# A fitted model's guesses

| Compound | Space group | Theory | Remark | Result |
|---|---|---|---|---|
| yttrium-silicon-tellurium glass (13 at.% Y, 44 at.% Si and 43 at.% Te) | - | ML-r²SCAN+rVV10 | a learned potential made the glass | formation energy -0.2 eV/atom |
| crystalline ScTiN2/a-Al2O3 | - | ML-DFT (r2SCAN) | a learned potential made the glass; this method failed a lab check | metal gate effective work function 3.4 eV |
| tetragonal SnO2 (100) on a cubic SrTiO3 (100) substrate | - | ML-r²SCAN+rVV10 with HSE06 band edges | - | ΔEv (SnO2 relative to SrTiO3) -0.8 eV |
| Ag alloyed with La (T = 600 K) | - | ML-DFT (r2SCAN) | - | segregation free energy at grain boundaries (ΔF_seg) -0.9 eV |
| (100) S5Sn2Zn2 surface | No. 2 | ML-DFT (r2SCAN) | - | surface formation energy 0.2 J m⁻² |
| weberite-type O7TaY3 | No. 20 | ML-DFT (r2SCAN) | - | high-frequency relative permittivity 4.2 |
| HfO8Te3 | No. 65 | ML-DFT (r2SCAN) | - | direction-averaged coefficient of linear thermal expansion (CLTE) at 300 K 9 ppm/°C |
| Ta-terminated CuAl2-structured Ta2B (001)–Ag (001) interface | - | ML-r²SCAN+rVV10 | this method failed a lab check | work of separation W_sep 3.2 J m⁻² |